- HfRu2Pt2 (I4/mmm): ML-HSE06 predicted band gap 0.0 eV
- C4H6Cl4Cu4O4 (P21/c): ML-HSE06 predicted band gap 2.0 eV
- CaZn3B2H2Se6O (I4/m): ML-HSE06 predicted band gap 3.2 eV
- Ba3H2Sn2O6 (P3): ML-HSE06 predicted band gap 4.0 eV
- CsGdBaBr6 (P312): ML-HSE06 predicted band gap 5.4 eV
- Ca4SnTe5 (I4/m): ML-DD-r2SCANH with spin-orbit coupling predicted band gap 1.8 eV
- Sc3Ti2TaN6 (C2/m): ML-HSE06 predicted band gap 0.0 eV
- AgTa4Se8 (R3m): ML-HSE06 predicted band gap 0.0 eV